Surrogate-model predictions for possibly hypothetical materials (not first-principles results):

Compound & Space group & Functional & Static ε$_r$ \\
\hline
CaDyBiS4 & P2/m & ML-r²SCAN and r²SCAN+rVV10 & 21.5 \\
ordered Ba$_{0.5}$Ca$_{0.5}$O$_2$ & P4/mbm & ML-r²SCAN and HSE06 & 15.5 \\
CaBi$_3$O(PO$_4$)$_3$ & P2$_1$/m & ML-r²SCAN+U and HSE06 & 21.7 \\
Cu$_4$B$_4$TeSe$_7$ & P1 & ML-HSE & 8.9 \\
BaTaPO$_6$ & P312 & ML-r²SCAN & 15.3 \\
CaLaCuO3 & Cmcm & ML-r²SCAN and r²SCAN+rVV10 & 12.8 \\
MgFe$_2$PdO$_6$ & R3 & ML-r²SCAN+U and HSE06 & 16.0 \\
La$_9$Sb$_2$AsO$_9$ & C2/m & ML-r²SCAN & 27.1 \\
AgBTe$_2$ & Pmn2$_1$ & ML-r²SCAN and r²SCAN+rVV10 & 11.5 \\
ordered Zr$_{0.75}$Ti$_{0.25}$O$_2$ & P-43m & ML-GGA-PBEsol & 32.6 \\
LaPrRu$_2$O$_8$ & Cc & ML-r²SCAN+U and HSE06 & 29.1 \\
Ca$_2$B$_8$O$_{15}$ & C2/m & ML-r²SCAN & 6.21 \\
Co$_2$MnO$_6$ & Cmce & ML-r²SCAN+U, with HSE06's ε∞ & 12.7 \\
Li2ThCu3AgTe5 & Pna21 & ML-r²SCAN & 14.4 \\
arsenic trisulfide & P4/mmm & ML-r²SCAN+U, with HSE06's ε∞ & 11.0 \\
Sr$_5$Ga$_6$O$_{14}$ & Imm2 & ML-r²SCAN+rVV10 & 11.8 \\
Ga$_4$SbAsP$_2$ & P31c & ML-r²SCAN and r²SCAN+rVV10 & 13.1 \\
Sr$_2$CuF$_6$ & Cmce & ML-r²SCAN and HSE06 & 6.7 \\
Ba2Gd2Cu2Zr2O11 & P21 & ML-r²SCAN+U, with HSE06's ε∞ & 26.4 \\
YCd$_2$Ga$_4$Ag$_5$S$_{12}$ & P-1 & ML-HSEsol & 10.1 \\
bismuth oxyiodide & Pnma & ML-r²SCAN and r²SCAN+rVV10 & 38.0 \\
LiWIn26P26 & Cm & ML-r²SCAN and PBEsol+U & 14.8 \\
K$_2$Pd$_2$Se & I4/mmm & ML-r²SCANh & 10.4 \\
Tm$_6$Hf$_2$Zr$_4$O$_{21}$ & Pnma & ML-r²SCAN & 23.7 \\